ML-HSE06 gives BaAlGeF (space group P4/nmm) a predicted energy gap of 0.00 eV.

ML-HSE06 predicts that monoclinic Co$_2$Fe(PO$_4$)$_2$ (space group No. 14) has a predicted energy gap of 3.69 eV.

ML-HSE06 gives SrPbTe2 (space group P4/mmm) a predicted energy gap of 1.49 eV.

ML-HSE06 gives As2 Eu1 S4 (space group Pnma, #62) a predicted energy gap of 1.10 eV.

ML-HSE06 predicts that Zr4TiN4 (space group I4/m) has a predicted energy gap of 0.00 eV.

ML-HSE06 predicts that triclinic NaCa$_7$La$_{16}$Sn$_8$O$_{48}$ (space group No. 2) has a predicted energy gap of 0.05 eV.

ML-HSE06 predicts that trigonal LiBiHgF$_6$ (space group No. 163) has a predicted energy gap of 4.30 eV.

ML-HSE06 gives monoclinic Y$_5$O$_4$(SO$_3$)$_2$Cl$_3$ (space group No. 12) a predicted energy gap of 5.50 eV.

ML-HSE06 gives monoclinic AgTa(PO$_4$)$_2$ (space group No. 12) a predicted energy gap of 3.98 eV.

ML-GW (G₀W₀@HSE06) predicts that tetragonal SrCrSb (space group No. 129) has a predicted energy gap of 0.70 eV.

ML-G0W0 with spin-orbit coupling gives triclinic BaNa$_2$Zr$_2$TiPbO$_9$ (space group No. 1) a predicted energy gap of 4.24 eV.

ML-HSE06 predicts that rhombohedral CuGe$_3$U$_3$S$_8$ (space group No. 166) has a predicted energy gap of 0.32 eV.

ML-DD-r2SCANH with spin-orbit coupling gives Cs2Si2NiSe19 (space group P-3) a predicted energy gap of 1.73 eV.

ML-HSE06 gives monoclinic K$_3$Li$_6$P$_3$Se$_8$S$_4$ (space group No. 9) a predicted energy gap of 2.73 eV.

ML-HSE06 gives orthorhombic Na$_2$Ag$_2$USr$_4$ (space group No. 21) a predicted energy gap of 0.00 eV.

ML-HSE06 gives monoclinic K$_3$(S$_2$O$_7$)(HSO$_4$) (space group No. 14) a predicted energy gap of 7.41 eV.

ML-HSE06 predicts that monoclinic CdIn$_2$Se$_2$O$_2$ (space group No. 9) has a predicted energy gap of 1.27 eV.

ML-HSE06 gives rhombohedral Na$_3$LiHf$_2$C$_6$N$_{12}$ (space group No. 167) a predicted energy gap of 4.26 eV.

ML-HSE06 predicts that trigonal Mg$_4$AsI$_5$ (space group No. 156) has a predicted energy gap of 2.78 eV.

ML-HSE06 predicts that orthorhombic KGd(CO$_3$)$_2$ (space group No. 26) has a predicted energy gap of 6.40 eV.

ML-G0W0 with spin-orbit coupling predicts that Zn8Ga4TaAs3N16 (space group P1) has a predicted energy gap of 3.14 eV.

ML-HSE06 predicts that tetragonal AuSiNS (space group No. 139) has a predicted energy gap of 1.28 eV.

ML-HSE06 gives tetragonal MoSi$_2$O$_7$ (space group No. 128) a predicted energy gap of 4.09 eV.

ML-HSE06 gives orthorhombic MgHf$_2$O$_5$ (space group No. 63) a predicted energy gap of 6.56 eV.

ML-HSE06 predicts that monoclinic Rb$_2$CePu$_2$Te$_6$ (space group No. 12) has a predicted energy gap of 0.18 eV.

ML-HSE06 gives Sc13Cr9Bi8As9 (space group P-3m1) a predicted energy gap of 0.00 eV.

ML-HSE06 gives triclinic Mn$_4$TiH$_2$C$_4$B$_2$O$_{18}$ (space group No. 2) a predicted energy gap of 3.42 eV.

ML-HSE06 gives monoclinic Rh$_6$Pa$_{16}$Ag$_2$Br$_4$Te$_2$ (space group No. 14) a predicted energy gap of 0.00 eV.

ML-HSE06 predicts that monoclinic Ga$_4$(BN$_2$)(CN$_2$)$_2$F (space group No. 11) has a predicted energy gap of 3.29 eV.

ML-DD-r2SCANH gives orthorhombic Ca$_2$SiO$_4$ (space group No. 62) a predicted energy gap of 7.86 eV.

ML-HSE06 predicts that orthorhombic TaGe$_{34}$C$_3$ (space group No. 57) has a predicted energy gap of 0.00 eV.

ML-GW (G₀W₀@HSE06) predicts that cubic Cs$_2$Rb$_3$Ag$_2$Cl$_7$ (space group No. 215) has a predicted energy gap of 5.88 eV.